Eu₃TiO₆ (space group P2/m)
functional: ML-r2SCAN meta-GGA
E_form: -3.4 eV/atom